compound & symmetry & theory & plasma frequency [eV] \\
\hline
Ni$_{3}$ZnV$_{8}$Ti$_{9}$ & P3m1 & ML-r2SCAN & 1.73 \\
PtRuZr$_{6}$ & I4/mmm & ML-r2SCAN & 3.84 \\
W$_{2}$BaAsN$_{2}$ & P$\bar{1}$ & ML-r2SCAN & 2.06 \\
RuNbAs$_{2}$ & Pmc2$_{1}$ & ML-r2SCAN & 2.46 \\